Estimates for ideal, clean interfaces

the zirconium silicon sulfide (001)/copper tantalum sulfide (100) interface was studied in estimated r2SCAN+rVV10 (remark: this method failed a lab check: work of separation), where its work of separation W_sep equals 0.57 J/m2.
Within estimated r2SCAN+rVV10, the nickel monoaluminide (111)/lanthanum tristannide (100) interface is found to have a work of separation W_sep of 2.75 J/m2.